A fitted model's guesses for real and hypothetical materials (not calculations):

At the ML-HSE level, Ti$_{2}$Nb$_{11}$B$_{11}$O$_{48}$ (space group C2, #5) shows an estimated energy band gap of 4.1 eV.
At the ML-r²SCAN level, Y in dilute solid solution in face-centered cubic zirconium shows a solution energy relative to the elemental solute of 0.4 eV.
According to ML-r2SCAN+rVV10, melt-quenched amorphous 67.4SiO$_{2}$–14.3P$_{2}$O$_{5}$–18.3ZrO$_{2}$ (mol%) (remark: a learned potential made the glass) has a Young's modulus E of 63 GPa.
According to ML-r2SCAN+rVV10, orthorhombic RuSb$_{2}$ (110)/half-Heusler DyNiSb (110) (remark: this method failed a lab check) has an interfacial work of separation of 1.9 J/m2.
At the ML-r2SCAN+rVV10 level, BeCl$_{2}$ (beryllium dichloride) (space group R3m, #160) shows an effective mass of holes of 2.1 m_e.
At the ML-r²SCAN level, Zr$_{2}$SiAsS$_{2}$ (space group P-4m2, #115) shows an unscreened plasma frequency of 4.1 eV.
At the ML-r2SCAN+rVV10 level, a (110)-oriented surface of LaO(NbO$_{3}$) (space group Aem2, #39) shows an ionization potential (IP) of 6.5 eV.
At the ML-r²SCAN level, the Cr$_{3}$Ga/InAlAs$_{2}$ (001) metal-semiconductor junction shows an areal energy density of the interface of 1.6 J/m2.